* AlIr on amorphous HfSiO4: ML-r2SCAN (remark: a learned potential made the glass) unrelaxed W<sub>sep</sub> 1.52 J/m2
* Ba1 O4 Sn1 Sr1 (#4): ML-r2SCAN E<sub>f</sub> -2.60 eV atom⁻¹
* H30 N4 Sb4 Si26 (#2): ML-r²SCAN+rVV10 E<sub>f</sub> -0.06 eV atom⁻¹
* a-SiO<sub>2</sub>/(Mg,Tl)O<sub>x</sub>/a-HfO<sub>2</sub> (interlayer with Mg:Tl = 50:50 and 3.6×10¹⁴ cations cm⁻²): ML-r2SCAN (remark: a learned potential made the glass; this method failed a lab check; the HfO2 is largely crystalline) V<sub>t</sub> shift -0.831 V